Learned estimates of DFT results (not first-principles results).

Within ML-r²SCAN, AlSn3 [No. 139] is found to have a mass density of 6.31 g/cc.